Task: estimate the ML-r²SCAN+rVV10 with HSE06 band edges result for monolayer GaTe on CuZn(110) (remark: this method failed a lab check).
Answer: electron injection barrier 0.58 eV

Task: estimate the ML model of the study of adsorption in HSE06+D4 (starting from r²SCAN's structures) result for Ca₂Y₂Pd₃(010) (Fdd2).
Answer: energy of adsorption of hydrogen from D4-corrected HSE06 -0.91 eV